## LuLa(BO₃)₂ [R3̄], V_O× center, O-rich
ML-DFT (r2SCAN) results
E_f: 6.66 eV

## PtCoO₂(0001) deposited on BaSnO₃(100)
ML-r2SCAN+rVV10 with HSE06 band edges results
remark: this method failed a lab check
n-type Schottky barrier height: -0.07 eV

## Nb₈Fe₃GeC₈ [Immm]
ML-DFT (r2SCAN) results
formation enthalpy: -0.42 eV per atom

## Zn₄GaAl₅S₁₂ [P3m1]
ML-hybrid DFT (HSE06) results
predicted energy gap: 1.80 eV